Machine-learning estimates, not calculations

ML-estimated r2SCAN+rVV10 gives I41/amd YSi2(001) on P6/mmm TaB2(10-12) an ideal work of separation of 3.02 J/m2.
ML-estimated r2SCAN+rVV10 gives P2_1/m MoTe2(001) on a Cmcm CaSO4(100) substrate (remark: this method failed a lab check: work of separation) an ideal work of separation of 0.24 J/m2.
ML-estimated r2SCAN+rVV10 gives I4/mcm W5Si3(100) on a Pm-3m Ca3BiN(100) substrate (remark: this method failed a lab check: work of separation) an ideal work of separation of 2.43 J/m2.
ML-estimated r2SCAN+rVV10 predicts that P6_3/mmc La(0001) on an I4/mcm RbN3(001) substrate (remark: this method failed a lab check: work of separation) has an ideal work of separation of 0.92 J/m2.
ML-estimated r2SCAN+rVV10 gives P-3m1 TiSe2(0001) on Pmmn Cu3Al(100) an ideal work of separation of 0.99 J/m2.
ML-estimated r2SCAN+rVV10 gives P6_3/mmc Ho(10-10) on a P6_3/mmc Re(0001) substrate an ideal work of separation of 3.89 J/m2.
ML-estimated r2SCAN+rVV10 predicts that the Sn-terminated Ti2SnC(0001)/CuZn(110) interface (remark: this method has passed no lab check, and failed one on pairs that react) has an ideal work of separation of 1.94 J/m2.
ML-estimated r2SCAN+rVV10 gives I222 Ag2BaSnS4(010) on a F-43m GaP(111)A substrate an ideal work of separation of 1.04 J/m2.
ML-estimated r2SCAN+rVV10 predicts that Pm-3m SrHg(100) on a F-43m AlAs(100) substrate (remark: this method failed a lab check: work of separation) has an ideal work of separation of 1.91 J/m2.
ML-estimated r2SCAN+rVV10 gives P4_132 Ta3Al2C(100) on a Fm-3m YSb(100) substrate an ideal work of separation of 2.13 J/m2.
ML-estimated r2SCAN+rVV10 predicts that I-4 Ni3P(110) on a P6_3/mmc Re(0001) substrate has an ideal work of separation of 3.81 J/m2.
ML-estimated r2SCAN+rVV10 predicts that Pnma Co2Si(100) on Im-3m K(110) has an ideal work of separation of 1.25 J/m2.
ML-estimated r2SCAN+rVV10 predicts that P4/mmm PdHg(101) on an I4/mcm Cr5B3(112) substrate has an ideal work of separation of 3.05 J/m2.
ML-estimated r2SCAN+rVV10 gives P63/mmc NiAs(10-10) on P2/c ScTaO4(110) (remark: this method failed a lab check: work of separation) an ideal work of separation of 0.6 J/m2.
ML-estimated r2SCAN+rVV10 predicts that P-43m Cu3VS4(100) on I4/mmm Ba4Sb2O(001) has an ideal work of separation of 1.28 J/m2.
ML-estimated r2SCAN+rVV10 predicts that Fm-3m Co2FeAl(111) on a Pm-3m SrMg(100) substrate has an ideal work of separation of 2.88 J/m2.